Estimates for ideal, clean interfaces

TaN(10-10) (P-62m)/monoclinic Ni3Sn4(100) stack by estimated r²SCAN+rVV10 → work of separation 3.71 J/m²
cubic KMgF3(100)/PuBr3-type DyCl3(001) stack by estimated r²SCAN+rVV10 → work of separation 0.21 J/m²
Fm-3m BaO(100) on F-43m ScPdSb(100) by estimated r²SCAN+rVV10 → work of separation 0.92 J/m²
Fd-3m LaRh2(100) on F-43m ZnS(100) by estimated r²SCAN+rVV10 (remark: this method failed a lab check: work of separation) → work of separation 2.49 J/m²
Ni(001) on W-ended WC(0001) (tungsten carbide structure) by estimated r²SCAN+rVV10 (remark: this method has passed no lab check, and failed one on pairs that react) → work of separation 5.71 J/m²
tetragonal TaAs(001)/C49 ZrSi2(010) stack by estimated r²SCAN+rVV10 → work of separation 4.01 J/m²
Pca21 ZrO2(100) on F-43m BeTe(100) by estimated r²SCAN+rVV10 → work of separation 1.29 J/m²
hexagonal Pt2Ge(10-10)/trigonal Ti6O(10-10) stack by estimated r²SCAN+rVV10 → work of separation 5.17 J/m²